AlVO3 in P63/mmc, (0001) surface, from the bulk band edges | ML-r²SCAN+U | ionization potential 5.26 eV
SnS2O7 in P21/c, (001) surface, from the bulk band edges | ML-HSE06 | ionization potential 8.63 eV
Mg4Sn3O10(001) slab in Cmce, from the bulk band edges | ML-HSE06 | ionization potential 8.04 eV
Ca2RuH6(110) slab in Fm-3m, from the bulk band edges | ML-HSE06 | ionization potential 5.83 eV
Rb2UTe2O10 in P213, (401) surface, from the bulk band edges | ML-r2SCAN | ionization potential 6.82 eV
C6H3Li2N3O7(010) slab in P2_1, from the bulk band edges | ML-r2SCAN | ionization potential 6.72 eV
C8HBi4O2Rb(100) slab in P2_1/c, from the bulk band edges | ML-r²SCAN+rVV10 | ionization potential 3.77 eV
Lu4Hf3S12(100) slab in C2/m, from the bulk band edges | ML-HSE06 | ionization potential 6.68 eV
Mg2VN3(021) slab in C2/c, from the bulk band edges | ML-r2SCAN | ionization potential 4.12 eV
Sm3NbO7(10-1) slab in P2_1/c, from the bulk band edges | ML-HSE06 (remark: 4f levels left out) | ionization potential 7.00 eV
K2NaZnO4(001) slab in Fddd, from the bulk band edges | ML-r²SCAN+U | ionization potential 3.50 eV
AgZnInTe3(010) slab in Cm, from the bulk band edges | ML-r²SCAN+rVV10 | ionization potential 4.96 eV